Estimated by a model fitted to DFT

Calculations on Pna21 MgGeN2(010) on Immm RbO(011) with surrogate r2SCAN+rVV10 yield a work of separation of 0.4 J/m².
Calculations on a P-6m2 WN(10-10)/P6_3mc CuI(10-10) junction with surrogate r2SCAN+rVV10 (remark: this method failed a lab check: work of separation) yield a work of separation of 0.7 J/m².
With surrogate r2SCAN+rVV10, we obtain for an I4/mcm Ta2Si(101)/P4/nmm TaMoN(001) junction a work of separation of 2.8 J/m².
With surrogate r2SCAN+rVV10, we obtain for an I-42m Ag2BaGeS4(100)/F-43m GaAs(111)A junction a work of separation of 0.8 J/m².
Calculations on an I4_1/amd ScVO4(101)/P-4m2 AlInP2(001) [zincblende (100)] junction with surrogate r2SCAN+rVV10 yield a work of separation of 0.9 J/m².
With surrogate r2SCAN+rVV10, we obtain for an I4_1md TaAs(001)/I-42m Ag2BaGeS4(001) junction (remark: this method failed a lab check: work of separation) a work of separation of 2.4 J/m².
Calculations on a R-3m As(0001)/P2_1/c La2SiO5(010) junction with surrogate r2SCAN+rVV10 (remark: this method failed a lab check: work of separation) yield a work of separation of 0.4 J/m².
Calculations on an I4/mmm In(101)/Pmn2_1 AgCu2PS4(110) junction with surrogate r2SCAN+rVV10 (remark: this method failed a lab check: work of separation) yield a work of separation of 0.5 J/m².